Machine-learning estimates, not calculations

ML-predicted r2SCAN+rVV10 gives R-3m TlBiS2(0001) on I41/a BaMoO4(112) a work of separation W$_{sep}$ of 0.3 J m-2.